# Properties predicted by machine learning for real and hypothetical materials

ML-r2SCAN+rVV10 gives K2Pu2ScS6 in C2/m a N(EF) of 0.434 per eV per atom. ML-r2SCAN meta-GGA predicts that YMg3Sc12Ta4Al12 in Pmmm has a N(EF) of 0.586 per eV per atom. ML-r2SCAN meta-GGA gives Y3Ni4Zn7 in C2/m a N(EF) of 0.517 per eV per atom. ML-r2SCAN meta-GGA predicts that CoIr5Si4 in P4/mmm has a N(EF) of 0.263 per eV per atom.